{"formula": "Pt3Sn in contact with a-ZrO2", "xc": "ML-r²SCAN", "remark": "a learned potential made the glass; this method failed a lab check", "effective work function [eV]": 4.78}
{"formula": "Co3Hf on amorphous HfSiO4", "xc": "ML-r²SCAN", "remark": "a learned potential made the glass; this method failed a lab check", "effective work function [eV]": 4.16}